Rough figures, taken from calculations and perturbed at random.

The approximate HSE06 hybrid DFT result for the partition energy (inside Si0.5Ge0.5 less inside Si) of N substituting for Ge or Si at the Si0.5Ge0.5/Si(110) heterointerface (1.19 x 10^14 cm^-2) (remark: another sort of site lies lower; the alloy is an ordered stand-in) is -0.08 eV.
The short answer is that the approximate r2SCAN meta-GGA partition energy (inside Si0.5Ge0.5 less inside Si) for Li as an interstitial at the interface of Si0.5Ge0.5 on Si(001) (1.69×10¹⁴ per cm²) (remark: the alloy is an ordered stand-in) is about -0.09 eV.
Q: What is the approximate r2SCAN meta-GGA partition energy (inside Si0.5Ge0.5 less inside Si) for Cl_i at the Si0.5Ge0.5/Si(111) heterointerface (1.95 x 10^14 cm^-2) (remark: the alloy is an ordered stand-in)? A: -0.26 eV.
Turning to Cu as an interstitial at the interface of Ge on Si(001) (1.69×10¹⁴ per cm²) (remark: another sort of site lies lower), the approximate HSE06 hybrid DFT partition energy (inside Ge less inside Si) amounts to 0.5 eV.
The partition energy (inside In0.5Al0.5As less inside In0.5Ga0.5As) obtained with approximate r2SCAN meta-GGA for Sc substituting for Al, Ga or In at the In0.5Al0.5As/In0.5Ga0.5As(001) interface (1.44 x 10^14 cm^-2) is about 0.02 eV.
With exchange and correlation described by approximate r2SCAN meta-GGA, the partition energy (inside AlAs less inside GaAs) for N_As at the AlAs/GaAs(001) interface (1.56 x 10^14 cm^-2) is about -1.18 eV.
The partition energy (inside Si0.5Ge0.5 less inside Si) that approximate HSE06 hybrid DFT assigns to Na_i at the Si0.5Ge0.5/Si(001) heterointerface (1.69 x 10^14 cm^-2) (remark: the alloy is an ordered stand-in) is about -0.07 eV.
In approximate r2SCAN meta-GGA, the partition energy (inside In0.5Al0.5As less inside InP) associated with Ga in place of Al or In at the interface of In0.5Al0.5As on InP(001) (1.43×10¹⁴ per cm²) is 0.08 eV.
